Task: estimate the ML-r2SCAN+rVV10 result for RuRhCa₆ (Amm2, #38).
Answer: bulk modulus 28.9 GPa